formula  space group  case  functional  remark  net moment change per monovacancy (ΔM_vac) [Bohr magnetons]
calcium orthogermanate  #14  neutral O-site vacancy  ML-r2SCAN  -  0.001
Cu2BeSiTe4  #121  neutral Te-site vacancy  ML-r2SCAN  -  -0.002
Mg4Ir6O19  I23  neutral Mg vacancy  ML-r2SCAN  -  0.790
LiMgSc4V6O16  #160  neutral O-site vacancy  ML-r2SCAN  -  0.022
strontium lutetium oxide  #4  neutral O-site vacancy  ML-r2SCAN  -  0.000
Be2Ga3Si2BN8  #8  neutral N-site vacancy  ML-r2SCAN  -  1.016
Pd2ZnSiTe3S  #8  neutral S-site vacancy  ML-r2SCAN  -  -0.002
BaMg2WN4  #121  neutral N-site vacancy  ML-r2SCAN  -  0.961
ErHfY2  R-3m  neutral Y vacancy  ML-r2SCAN  4f moments left out  0.005
ScSn3Al2  P4/mmm  neutral Sn vacancy  ML-r2SCAN  -  0.001
Sr3Pt2Mg  #62  neutral Pt-site vacancy  ML-PBEsol  -  -0.001
PbIn2B3Te2  C2  neutral Te vacancy  ML-r2SCAN  -  -0.003
Hf4AgHg  #123  neutral Hg-site vacancy  ML-r2SCAN+rVV10  -  0.002
BaSb2B4O12  #15  neutral B-site vacancy  ML-r2SCAN  -  0.996
KNa2CuPdMgAs2  P-1  neutral Pd vacancy  ML-r2SCAN  -  0.003
Mg7C2N2  #115  neutral N-site vacancy  ML-r2SCAN  -  -0.002